Output of a DFT surrogate.

Ba$_5$V$_3$Cs$_{12}$ (001) in Pnma / ML-r2SCAN meta-GGA / specific surface energy 0.12 J m-2
Cu2Ga2Se3S in C2, Tb on Cu's site / ML-HSE06 hybrid DFT (remark: further charges may be stable; 4f levels left out) / (+1/0) level relative to the valence band maximum 1.34 eV
RbPdPS$_4$ in I4/mcm / ML-r2SCAN+rVV10 / predicted VBM–CBM gap 1.68 eV
PbZrO3/PbSnO3 on Ba0.5Pb0.5TiO3(001) / an ML model of a dielectric-dependent hybrid + SOC (remark: this method failed a lab check) / ΔE$_v$ (PbZrO$_3$ relative to PbSnO$_3$) 0.38 eV
Li6CaHfMg3N6 in Cm, Eu incorporated on the Ca sublattice, in the growth limit that most favours this defect / ML-r2SCAN with HSE06 band edges (remark: further charges may be stable) / formation energy (E$_F$ = E$_g$/2) 0.13 eV
TiS–Si(111) interface, with interfacial H / ML-r2SCAN meta-GGA / interface energy 0.98 J m-2
In$_{0.75}$Ga$_{0.25}$As$_{0.5625}$Sb$_{0.4375}$/GaSb heterostructure, (001) orientation, at the in-plane lattice constant of In$_{0.625}$Al$_{0.375}$As / ML-HSE06 + SOC (remark: this method failed a lab check) / ΔE$_c$ (GaSb relative to In$_{0.75}$Ga$_{0.25}$As$_{0.5625}$Sb$_{0.4375}$) 0.76 eV
NiTc deposited on a-HfO$_2$ / ML-r2SCAN meta-GGA (remark: a learned potential made the glass; this method failed a lab check) / effective metal work function 4.25 eV
Ti2MoAs5 in P-6m2 / ML-r2SCAN+rVV10 / heat of formation -0.57 eV per atom
Fr$_4$OF$_2$ in P4mm / ML-r2SCAN meta-GGA / high-frequency relative permittivity 3.11
KEu(BH4)3 in Pc / ML-HSE06 hybrid DFT / high-frequency relative permittivity 2.53
RbCd$_5$H$_{11}$ in C2/m / ML-r2SCAN+rVV10 / hole mass 1.02 m_0